Compound, Symmetry, Case, Theory, Remark, Result
AgMg (110) on MoSi-terminated Mo₅Si₃ (110), -, -, ML-r2SCAN+rVV10, this method failed a lab check, ideal work of separation 2.6 J/m2
Sr₆PtO₈, Fm3̄m, -, ML-DFT (r2SCAN), -, estimated VBM–CBM gap 2.1 eV
"crystalline Zr₃InN₄–amorphous HfO₂ interface, interfacial oxygen 4.5 nm⁻²", -, -, ML-DFT (r2SCAN), a learned potential made the glass, unrelaxed work of adhesion 4.6 J/m2
Nb, -, dilute limit of Mg doping, ML-DFT (r2SCAN), -, enthalpy of dissolution of the solute from its elemental form 0.7 eV
BaScNiFeO₅, P4mm, -, ML-hybrid DFT (HSE06), -, clamped-ion dielectric permittivity ε(∞) 4.6
NaCaCoH6, F-43m, -, ML-DFT (r2SCAN), -, effective mass of electrons 0.7 m₀
SrMg₃Ta₂Ir₅, P3m1, -, ML-DFT (r2SCAN), -, Drude plasma frequency 3.3 eV
Ca2InGaO5, Imma, (011) surface, an ML model of the study of adsorption in HSE06 (starting from r2SCAN's structures), -, F adsorption energy (HSE06) -0.1 eV
BiAgSF₂, Cmcm, -, ML-DFT (r2SCAN), -, effective mass of electrons 0.5 m₀
Tl₂SiTe₄, P2₁/c, (111̄)-oriented surface, ML-r2SCAN+rVV10, -, IP 4.9 eV
Ti₂SiTe₂, R3̄m, -, ML-r2SCAN+rVV10, -, elastic shear modulus 24 GPa
Ra₂SrTa₂O₈, C2/c, (100)-oriented surface, ML-DFT (r2SCAN), -, IP 4.5 eV